Estimates for ideal, clean interfaces

| compound | theory | remark | work of separation [J m-2] |
|---|---|---|---|
| ScPdSb (100) with an InAs (110) overlayer | estimated r2SCAN+rVV10 | - | 1.11 |
| Si (110) with a WS2 (0001) overlayer | estimated r2SCAN+rVV10 | - | 0.3 |
| FeNi3 (110) with a TiW (100) [bcc (100)] overlayer | estimated r2SCAN+rVV10 | - | 4.74 |
| Fm-3m Pt(111) on P21/m Pt6Si5(001) | estimated r2SCAN+rVV10 | - | 4.09 |
| LiNbO3 (11-20) with a ScVO4 (110) overlayer | estimated r2SCAN+rVV10 | - | 1.27 |
| Si (100) with a FeCo (110) overlayer | estimated r2SCAN+rVV10 | this method failed a lab check: work of separation | 3.37 |
| Pnma PtSi(011) on Pnma ZrGe(001) | estimated r2SCAN+rVV10 | - | 2.08 |
| LiCoO2 (0001) with an AlN (11-20) overlayer | estimated r2SCAN+rVV10 | - | 1.24 |
| R-3m PtCoO2(0001) on P-3m1 Ba5Nb4O15(0001) | estimated r2SCAN+rVV10 | this method failed a lab check: work of separation | 1.93 |
| Ga(010) on AlF3(11−20) (rhombohedral trifluoride structure) | estimated r2SCAN+rVV10 | this method failed a lab check: a work of adhesion's change between two substrates | 0.26 |
| NaCl (100) with a La2BiO2 (101) overlayer | estimated r2SCAN+rVV10 | this method failed a lab check: work of separation | 0.52 |
| F-43m GaAs(111)B on F-43m AlAs(111)B | estimated r2SCAN+rVV10 | - | 1.58 |
| Immm Nb3B4(101) on P63/mmc AuSn(10-11) | estimated r2SCAN+rVV10 | - | 2.85 |
| Ce (111)/C49-type TiSi2 (111) stack | estimated r2SCAN+rVV10 | this method has passed no lab check, and failed one on pairs that react | 2.9 |
| R-3m B13C2(0001) on Aea2 Si2CN4(100) | estimated r2SCAN+rVV10 | this method failed a lab check: work of separation | 2.64 |
| Fm-3m Pd(110) on Fm-3m ZrN(100) | estimated r2SCAN+rVV10 | - | 3.2 |
| P4/mmm FePt(100) on Pmmn RuB2(001) | estimated r2SCAN+rVV10 | - | 3.67 |
| Pm-3m LuPd(110) on C2/c Ta2O5(100) | estimated r2SCAN+rVV10 | this method failed a lab check: work of separation | 2.01 |
| FePt (001) with a Gd2BiO2 (001) overlayer | estimated r2SCAN+rVV10 | - | 3.49 |
| Ba3TiS5 (001) with a CdSnP2 (100) overlayer | estimated r2SCAN+rVV10 | - | 0.87 |
| LaCd (110) with a ZrTe3 (10-1) overlayer | estimated r2SCAN+rVV10 | - | 2.01 |
| I41md NbP(101) on Pm-3m KHgF3(110) | estimated r2SCAN+rVV10 | this method failed a lab check: work of separation | 2.46 |
| BaZnF4 (010) with a Ni3Se2 (10-11) overlayer | estimated r2SCAN+rVV10 | this method failed a lab check: work of separation | 0.4 |
| Nd2O2Se (0001) with a V3Ge (111) overlayer | estimated r2SCAN+rVV10 | this method failed a lab check: work of separation | 2.49 |
| Pt (111)/BeO (10−10) stack | estimated r2SCAN+rVV10 | this method failed a lab check: a work of adhesion's change between two substrates | 0.81 |
| TiH2 (101) with an IrGe4 (10-10) overlayer | estimated r2SCAN+rVV10 | - | 1.68 |
| CaTiO3 (100) with a Ca2Nb2O7 (110) overlayer | estimated r2SCAN+rVV10 | - | 0.9 |
| ZrNi3 (0001) with a MgAu (111) overlayer | estimated r2SCAN+rVV10 | - | 2.73 |
| P4/nmm InBi(001) on Im-3m Li(100) | estimated r2SCAN+rVV10 | - | 1.25 |
| TiGa3 (101) with a WC (11-20) overlayer | estimated r2SCAN+rVV10 | - | 3.74 |
| TaN (10-10) [P-6m2] with a LaZn5 (10-10) overlayer | estimated r2SCAN+rVV10 | - | 2.21 |
| hexagonal C (0001) with a TiGe2 (111) overlayer | estimated r2SCAN+rVV10 | - | 0.42 |